## Al$_{0.65}$La$_{0.21}$Hf$_{0.14}$O$_{1.57}$ glass
ML-r²SCAN with HSE06's shift results
remark: a learned potential made the glass; this method failed a lab check
predicted E$_{Tauc}$: 6.0 eV